Estimated by a model fitted to DFT

ML-estimated HSE06 gives the W_Hf-V_Hf pair in ferroelectric orthorhombic HfO2 (remark: shallow levels aren't counted) a transition level above valence band (-4/-5) of 5.43 eV.